Machine-learning estimates, not calculations

According to ML-HSE06 hybrid DFT, C on Si's site next to Cr on Si's site in 3C-SiC [F-43m] has a pair binding energy (p-type limit, EF = Ev, energy cost of separating the pair) of 0.09 eV.

At the ML-HSE06 hybrid DFT level, a manganese atom occupying an aluminum lattice site paired with a nitrogen atom occupying an oxygen lattice site in corundum (Al2O3) shows a pair binding energy (n-type limit, EF = Ec, energy cost of separating the pair) of -1.03 eV.

According to surrogate HSE06 hybrid DFT, a fluorine atom occupying an oxygen lattice site paired with an interstitial potassium atom in baddeleyite-type HfO2 has a pair binding energy (Fermi level at the host's own trapped hole's level, energy cost of separating the pair) of -0.14 eV.

At the ML-estimated HSE06 hybrid DFT level, an interstitial fluorine atom paired with an interstitial lithium atom in wurtzite GaN shows a pair binding energy (neutral defects, energy cost of separating the pair) of 3.43 eV.

According to estimated HSE06 hybrid DFT, interstitial Cl next to interstitial Li in diamond cubic Si [Fd-3m] has a pair binding energy ((Cl_i–Li_i) (q = 0) from Cl_i (q = 0) + Li_i (q = +1) + e⁻, energy cost of separating the pair) of 0.68 eV.

According to ML-HSE06 hybrid DFT, O on Se's site next to O on Se's site in 2H-WSe2 [P63/mmc] has a pair binding energy (n-type limit, EF = Ec, energy cost of separating the pair) of 0.16 eV.

According to ML-estimated HSE06 hybrid DFT, Li on Si's site next to interstitial F in α-quartz SiO2 [P3221] has a pair binding energy ((Li_Si–F_i) (q = -2) from Li_Si (q = -1) + F_i (q = -1), energy cost of separating the pair) of 0.83 eV.

At the surrogate HSE06 hybrid DFT level, a copper atom occupying a zirconium lattice site paired with a sulfur atom occupying an oxygen lattice site in HfZrO4 [Pc, No. 7] (an ordered alloy) shows a pair binding energy (neutral defects, energy cost of separating the pair) of 3.91 eV.

According to ML-predicted HSE06 hybrid DFT, a silicon atom occupying an oxygen lattice site paired with a tantalum atom occupying a zirconium lattice site in baddeleyite (ZrO2) has a pair binding energy ((Si_O–Ta_Zr) (q = +5) from Si_O (q = +4) + Ta_Zr (q = +1), energy cost of separating the pair) of -0.38 eV.

According to ML-HSE06 hybrid DFT, Ba on Sn's site next to interstitial Co in alpha-SnO [P4/nmm] has a pair binding energy (p-type limit, EF = Ev, energy cost of separating the pair) of 0.03 eV.

At the ML-HSE06 hybrid DFT level, a tantalum atom occupying a titanium lattice site paired with a zirconium atom occupying a titanium lattice site in anatase TiO2 shows a pair binding energy (neutral defects, energy cost of separating the pair) of -0.05 eV.

At the surrogate HSE06 hybrid DFT level, an aluminum atom occupying a hafnium lattice site paired with a chlorine atom occupying an oxygen lattice site in HfSiO4 [I41/amd, No. 141] shows a pair binding energy (p-type limit, EF = Ev, energy cost of separating the pair) of 1.09 eV.